Estimates, from a fitted model

For each compound: ML-estimated lattice thermal conductivity [W/mK]; ML-estimated bulk modulus K [gigapascals]; ML-estimated formation enthalpy [eV/atom]; ML-estimated Vickers hardness H_V [GPa]
Sm2Ga8Co2P2Pt 2.5, 110, -0.70, 4.92
HoCoRu2 7.6, 170, -0.22, 4.95
RbHgSb 0.79, 23, -0.39, 1.09
InPS3 1.5, 30, -0.49, 1.60
Sm2BiIBr2O3 2.0, 47, -2.45, 2.29
La2Co15Ge2 4.2, 130, -0.18, 5.7
Nb0.12Ta0.88Se2 5.0, 48, -0.92, 2.92
Ti6AlSi5 12, 140, -0.77, 14.0
Ti4TaBi2 3.9, 100, -0.31, 3.93
Ta2ZnSe6 1.9, 39, -0.82, 1.84
Cu2Ga0.13Si0.87Se3 1.9, 57, -0.39, 2.88
AlMnZr2 8, 110, -0.32, 7.0
GdZn2Sb2 2.4, 55, -0.56, 2.62
LiY0.34In0.66Te2 1.1, 28, -0.94, 1.55
TaRhS 6.3, 190, -0.73, 6.9
Cu0.9Zn0.1BiTeO 0.8, 66, -0.64, 1.73
RuSi0.18Sb2Te0.82 1.4, 80, -0.29, 4.18
In0.27Ga0.73As 15, 68, -0.37, 5.6
EuCoGe 4.8, 61, -0.56, 4.18
NdMn0.648Zn0.072Bi2.14 1.2, 59, -0.66, 1.65
AgCdAsSe3 0.49, 35, -0.29, 1.28
Pd0.99Rh0.01As2 12, 150, -0.38, 7.8
RuGe0.06Sb2Te0.94 1.5, 78, -0.29, 3.26
Eu2ZnCd2Bi4 0.74, 37, -0.50, 1.36
SrNiBi (#194) 2.5, 50, -0.53, 2.19
Ti0.9Hf0.1S3 4.2, 48, -1.27, 3.07
Pnma Pb0.74Sn0.26S 0.66, 38, -0.50, 0.64
Ag0.5Cu1.5AlTe3 2.1, 49, -0.34, 1.99
Mg0.6Mn0.4PSe3 2.2, 36, -0.65, 2.03
Sr0.97Ca0.03Zn2Sb2 1.9, 48, -0.56, 2.17
Ba0.098Ca0.882Fe4Sb12.08 1.6, 90, -0.19, 4.28
R3m ZnAl4As4S 17, 72, -0.69, 5.4